Approximate values from a learned model for real and hypothetical materials:

A boron-on-silicon substitution in monoclinic Se₅SiY₂ (space group P2₁/c) (defect formation energy minimized over growth conditions) was studied in ML-r²SCAN with HSE06 band edges (remark: further charges may be stable), where its formation energy with Fermi level in mid gap equals 0.42 eV.
Within ML-r²SCAN with HSE06 band edges, an iron-on-silicon substitution in benitoite-type BaO₉Si₄ (defect formation energy minimized over growth conditions) (remark: further charges may be stable) is found to have a formation energy with Fermi level in mid gap of 0.59 eV.
Within ML-r²SCAN+rVV10 with HSE06 band edges, a fluorine-on-selenium substitution in orthorhombic AgRbSe₄ (space group P2₁2₁2₁) (defect formation energy minimized over growth conditions) (remark: further charges may be stable) is found to have a formation energy with Fermi level in mid gap of 1.39 eV.
Pb on Bi's site in Bi2Mo3O12 (space group P21/c) was studied in an ML model of the study of a defect (r²SCAN, against HSE06's band edges) (remark: further charges may be stable), where its defect's formation energy in mid-gap, under the growth that favours it equals 0.64 eV.
V on Mg's site in MgHgSi2P4 (space group I-4) (in the growth that favours it most) was studied in ML-r²SCAN with HSE06 band edges (remark: further charges may be stable), where its formation energy with Fermi level in mid gap equals 1.19 eV.
Within an ML model of the study of a defect (r²SCAN, against HSE06's band edges), hydrogen in an interstitial position in monoclinic LiS₃SrY (space group C2/m) (remark: further charges may be stable) is found to have a defect's formation energy in mid-gap, under the growth that favours it of 0.96 eV.
Within ML-r²SCAN+rVV10 with HSE06 band edges, a magnesium monovacancy in tetragonal GeMgPbS₄ (space group I4̄) (defect formation energy minimized over growth conditions) (remark: further charges may be stable) is found to have a formation energy with Fermi level in mid gap of 0.50 eV.
Zn on Se's site in Cs2KNaSe2 (space group Ibam) was studied in an ML model of the study of a defect (r²SCAN+rVV10, against HSE06's band edges) (remark: further charges may be stable), where its defect's formation energy in mid-gap, under the growth that favours it equals 1.92 eV.
A rubidium-on-barium substitution in orthorhombic BaN₂O₂Si₂ (space group Pbcn) (defect formation energy minimized over growth conditions) was studied in ML-r²SCAN with HSE06 band edges (remark: further charges may be stable), where its formation energy with Fermi level in mid gap equals 0.92 eV.
Within ML-r²SCAN+rVV10 with HSE06 band edges, a germanium antisite on the phosphorus site in monoclinic AlGePSr₂ (space group P2₁/m) (defect formation energy minimized over growth conditions) (remark: further charges may be stable) is found to have a formation energy with Fermi level in mid gap of 0.88 eV.
A lithium-on-strontium substitution in orthorhombic OSiSr₃ (space group Pnma) (defect formation energy minimized over growth conditions) was studied in ML-r²SCAN+rVV10 with HSE06 band edges (remark: further charges may be stable), where its formation energy with Fermi level in mid gap equals 0.65 eV.
Sb on Ge's site in SrZn15Ge3Se3S16 (space group Pm) (in the growth that favours it most) was studied in ML-r²SCAN+rVV10 with HSE06 band edges (remark: further charges may be stable), where its formation energy with Fermi level in mid gap equals 0.87 eV.
An oxygen-on-arsenic substitution in cubic cobalt triarsenide (space group Im3̄) (defect formation energy minimized over growth conditions) was studied in ML-r²SCAN with HSE06 band edges (remark: further charges may be stable), where its formation energy with Fermi level in mid gap equals 2.04 eV.
Within an ML model of the study of a defect (r²SCAN+rVV10, against HSE06's band edges), a samarium-on-bismuth substitution in orthorhombic BiLiS₂ (space group Pnma) (remark: further charges may be stable) is found to have a defect's formation energy in mid-gap, under the growth that favours it of 0.41 eV.
Within ML-r²SCAN+rVV10 with HSE06 band edges, a fluorine-on-selenium substitution in trigonal hafnium(IV) selenide (space group P3̄m1) (defect formation energy minimized over growth conditions) (remark: further charges may be stable) is found to have a formation energy with Fermi level in mid gap of 0.47 eV.
An yttrium-on-thorium substitution in orthorhombic Se₅Th₂ (space group Pbcn) was studied in an ML model of the study of a defect (r²SCAN, against HSE06's band edges) (remark: further charges may be stable), where its defect's formation energy in mid-gap, under the growth that favours it equals -0.06 eV.